Estimates, from a fitted model

For each compound: ML-estimated band gap [electron volts]; ML-estimated thermal conductivity κ [W/(m K)]; ML-estimated formation enthalpy [eV per atom]
HgZn2Rb2Sb2Se7: 1.72, 0.43, -0.69
Ga9Y4PS22: 2.80, 1.4, -1.29
Zn2.7Cd0.3As2: 0.82, 1.8, -0.25
LiCe0.04Sm0.96P4O12: 7.74, 2.2, -2.80
Gd2S2.4Se0.6: 2.40, 1.6, -2.34
KYbAs2S6: 1.67, 1.1, -0.90
GaNiLiO3: 3.65, 5.5, -1.96
TiSbNCl4: 2.19, 0.9, -1.25
Fe4Si3S6O6: 1.94, 3.6, -1.51
Cu2ZnSn0.04Ge0.96S4: 2.09, 3.5, -0.58
Tm2RuCaO6 (P21/c): 1.05, 2.6, -3.01
Ce2O2SiN2: 2.53, 4.0, -2.70
ZnCu2Si0.11Sn0.89S4: 1.61, 3.4, -0.60
PrLiS2: 2.87, 1.7, -2.06
ZnHg3(OCl2)2: 2.79, 0.60, -0.94
AgZrKSe3: 1.22, 0.69, -1.21